Estimates for ideal, clean interfaces

crystal & method & remark & result \\
\hline
RbCaF$_3$(100) (Pm$\bar{3}$m) grown on TiO$_2$(100) (P4$_2$/mnm) & ML-r²SCAN+rVV10 & - & work of separation per unit area 0.7 J/m² \\
SrS(100) (Fm$\bar{3}$m) grown on CuFeO$_2$(01$\bar{1}$2) (R$\bar{3}$m) & ML-r²SCAN+rVV10 & - & work of separation per unit area 0.7 J/m² \\
TaC(100) (Fm$\bar{3}$m) grown on GaN(110) (F$\bar{4}$3m) & ML-r²SCAN+rVV10 & this method failed a lab check: work of separation & work of separation per unit area 2.4 J/m² \\
SrPd$_2$(111) (Fd$\bar{3}$m) grown on Na(110) (Im$\bar{3}$m) & ML-r²SCAN+rVV10 & - & work of separation per unit area 1 J/m² \\
VTc(110) (Pm$\bar{3}$m) grown on CuGaS$_2$(110) (I$\bar{4}$2d) & ML-r²SCAN+rVV10 & this method failed a lab check: work of separation & work of separation per unit area 2.6 J/m² \\
ScRh$_3$(100) (Pm$\bar{3}$m) grown on TmNiSb(100) (F$\bar{4}$3m) & ML-r²SCAN+rVV10 & this method failed a lab check: work of separation & work of separation per unit area 3.5 J/m² \\
NaMgAs(001) (P4/nmm) grown on ZnGa$_2$O$_4$(100) (Fd$\bar{3}$m) & ML-r²SCAN+rVV10 & - & work of separation per unit area 1.2 J/m² \\
NaCl(100) (Fm$\bar{3}$m) grown on LiC(011) (Immm) & ML-r²SCAN+rVV10 & - & work of separation per unit area 0.3 J/m² \\
Ni$_3$C(11$\bar{2}$3) (R$\bar{3}$c) grown on Hf$_2$Te(100) (C2/m) & ML-r²SCAN+rVV10 & - & work of separation per unit area 2.8 J/m² \\
Co$_2$B(101) (I4/mcm) grown on AuZn(100) (Pm$\bar{3}$m) & ML-r²SCAN+rVV10 & - & work of separation per unit area 3.5 J/m² \\
F-43m AlSb(110) on I4/mmm Ca4As2O(001) & ML-r²SCAN+rVV10 & - & work of separation per unit area 0.6 J/m² \\
Al(100) (Fm$\bar{3}$m) grown on MnBi(10$\bar{1}$0) (P6$_3$/mmc) & ML-r²SCAN+rVV10 & - & work of separation per unit area 1.1 J/m² \\
I41md TaAs(001) on P4/nmm PbBrF(001) & ML-r²SCAN+rVV10 & this method failed a lab check: work of separation & work of separation per unit area 1.6 J/m² \\
TiSi$_2$(010) (Fddd) grown on TaAs(001) (I4$_1$md) & ML-r²SCAN+rVV10 & - & work of separation per unit area 4.1 J/m² \\
YH$_2$(111) (Fm$\bar{3}$m) grown on Cu$_3$AsS$_4$(010) (Pmn2$_1$) & ML-r²SCAN+rVV10 & this method failed a lab check: work of separation & work of separation per unit area 2.4 J/m² \\
Ta$_6$S(100) (C2/c) grown on Pt$_2$B(0001) (P6$_3$/mmc) & ML-r²SCAN+rVV10 & - & work of separation per unit area 4 J/m² \\
Rb$_2$Se$_3$(110) (Cmc2$_1$) grown on CaI$_2$(0001) (P$\bar{3}$m1) & ML-r²SCAN+rVV10 & - & work of separation per unit area 0.2 J/m² \\
Al(001) on B-ended YB2(0001) (aluminium diboride structure) & ML-r²SCAN+rVV10 & this method has passed no lab check, and failed one on pairs that react & interface separation energy 4 J/m² \\
PdHg(101) (P4/mmm) grown on PrB$_6$(111) (Pm$\bar{3}$m) & ML-r²SCAN+rVV10 & - & work of separation per unit area 1.8 J/m² \\
TiAlN$_2$(001) (P4/mmm) [rock salt (100)] grown on ScS(100) (Fm$\bar{3}$m) & ML-r²SCAN+rVV10 & - & work of separation per unit area 1 J/m² \\
HfH$_2$(112) (I4/mmm) grown on MnTe(10$\bar{1}$2) (P6$_3$/mmc) & ML-r²SCAN+rVV10 & this method failed a lab check: work of separation & work of separation per unit area 1.3 J/m² \\
Pm-3m SrMg(110) on P4mm BaTiO3(110) & ML-r²SCAN+rVV10 & this method failed a lab check: work of separation & work of separation per unit area 1.9 J/m² \\
YZn(100) (Pm$\bar{3}$m) grown on SiO$_2$(100) (I$\bar{4}$2d) & ML-r²SCAN+rVV10 & this method failed a lab check: work of separation & work of separation per unit area 2.9 J/m² \\
Nb$_2$Se$_3$(10$\bar{1}$) (P2$_1$/m) grown on ZnTe(110) (F$\bar{4}$3m) & ML-r²SCAN+rVV10 & this method failed a lab check: work of separation & work of separation per unit area 0.3 J/m² \\